Properties predicted by machine learning.

A (100)-oriented surface of Sc₂GeO₅ [P1̄, no. 2] (from the bulk band edges) was studied in ML-r2SCAN, where its ionization energy equals 7.21 eV.